Properties predicted by machine learning for possibly hypothetical materials (not simulated directly):

Crystal  Space group  Case  Theory  Remark  ε(+/0) − Ev [eV]
Cr2SiSe5  P21/m  P on Cr's site  ML-r2SCAN+rVV10 with HSE06 band edges  further charges may be stable  0.49
Li3BS3  Pnma  Mn on Li's site  ML-DD-RSH-CAM  further charges may be stable  4.05
Al₃DyLu₂₁O₄₈Sc₇  C2  fluorine-on-oxygen substitution (F_O)  ML-hybrid DFT (HSE06)  further charges may be stable; 4f levels left out  5.07
As₄O₃P₂  C2/c  arsenic vacancy defect (Vac_As)  ML-hybrid DFT (HSE06)  further charges may be stable  0.19